Estimated by a model fitted to DFT

Formula  Space group  Case  Functional  Remark  Result
baddeleyite-type hafnium(IV) oxide  -  H at an interstitial site next to a substitutional C impurity at the Hf site  surrogate HSE06  -  binding energy (positive if they attract) (C_Hf(-4) + H_i(-1) → C_Hf–H_i(-5)) 1.12 eV
monoclinic gallium sesquioxide  -  substitutional Si impurity at the O site next to a substitutional S impurity at the O site  ML-HSE06  -  binding energy (positive if they attract) (S_O(0) + Si_O(-2) → S_O–Si_O(-2)) 0.22 eV
4H-SiC  P63mc  F on C's site next to S on C's site  estimated HSE06  shallow levels aren't counted  transition level above valence band (+1/0) 2.76 eV
elemental silicon (Si)  -  Be at an interstitial site next to Ga on a lattice site  surrogate HSE06  -  binding energy (positive if they attract) (Ga_Si(-1) + Be_i(+2) → Ga_Si–Be_i(+1)) 1.22 eV